NiAs on N-terminated diamond(111)
functional: ML-DFT-r2SCAN
interface energy per unit area: 4.52 J m⁻²

PtSn<sub>4</sub>–c-BN(110) interface
functional: ML-DFT-r2SCAN
interface energy per unit area: 3.50 J m⁻²

Pt<sub>2</sub>Ge–3C-SiC(001) interface
functional: ML-DFT-r2SCAN
interface energy per unit area: 0.36 J m⁻²

HfSi<sub>2</sub>–ZnO(0001) interface
functional: ML-DFT-r2SCAN
interface energy per unit area: -3.14 J m⁻²

YPd<sub>3</sub>–Cd<sub>2</sub>SeTe(001) interface
functional: ML-DFT-r2SCAN
interface energy per unit area: 0.15 J m⁻²

HfNi<sub>2</sub>Si<sub>2</sub>–Ge(001) interface
functional: ML-DFT-r2SCAN
interface energy per unit area: 1.21 J m⁻²

ZrGa on 6H-SiC(0001)
functional: ML-DFT-r2SCAN
interface energy per unit area: 1.83 J m⁻²

Pt<sub>2</sub>Si–AlGaAs<sub>2</sub>(110) interface
functional: ML-DFT-r2SCAN
interface energy per unit area: 0.69 J m⁻²

HfSi2 on β-Ga2O3(100)
functional: ML-DFT-r2SCAN
interface energy per unit area: -2.05 J m⁻²

Mo3Ga on ZnO(0001)
functional: ML-DFT-r2SCAN
interface energy per unit area: 1.22 J m⁻²

ScAu on InAlAs2(001)
functional: ML-DFT-r2SCAN
interface energy per unit area: -0.02 J m⁻²

Eu–Cd<sub>2</sub>SeTe(110) interface
functional: ML-DFT-r2SCAN
interface energy per unit area: -4.29 J m⁻²

PdZn–Ge(111) interface
functional: ML-DFT-r2SCAN
interface energy per unit area: 0.71 J m⁻²

Sc<sub>5</sub>Si<sub>3</sub>–AlGaAs<sub>2</sub>(001) interface
functional: ML-DFT-r2SCAN
interface energy per unit area: -0.36 J m⁻²

TaNi2Ga on Si(001)
functional: ML-DFT-r2SCAN
interface energy per unit area: 0.48 J m⁻²

Er5Si3 on diamond(001)
functional: ML-DFT-r2SCAN
interface energy per unit area: 3.54 J m⁻²

Ta<sub>2</sub>Si–diamond(110) interface
functional: ML-DFT-r2SCAN
interface energy per unit area: 4.04 J m⁻²

ZrIr2 on InAlP2(110)
functional: ML-DFT-r2SCAN
interface energy per unit area: 0.54 J m⁻²

NiZn–CdZnTe<sub>2</sub>(110) interface
functional: ML-DFT-r2SCAN
interface energy per unit area: 0.96 J m⁻²

LaRh2 on β-Ga2O3(100)
functional: ML-DFT-r2SCAN
interface energy per unit area: -1.86 J m⁻²

Nb<sub>3</sub>Sb–AlGaSb<sub>2</sub>(001) interface
functional: ML-DFT-r2SCAN
interface energy per unit area: 0.96 J m⁻²

ScNi<sub>2</sub>–AlGaN<sub>2</sub>(0001) interface
functional: ML-DFT-r2SCAN
interface energy per unit area: 0.15 J m⁻²

Ta<sub>2</sub>Co–Si(110) interface
functional: ML-DFT-r2SCAN
interface energy per unit area: 0.26 J m⁻²

ErAu<sub>2</sub>–GaSb(001) interface
functional: ML-DFT-r2SCAN
interface energy per unit area: 0.45 J m⁻²